Estimates for ideal, clean interfaces

We ran ML-estimated r²SCAN+rVV10 on SiC(111)A [F$\bar{4}$3m] covered by trigonal TiSe$_{2}$(0001) (remark: this method failed a lab check: work of separation) and found that its interface separation energy is 1.34 J/m2.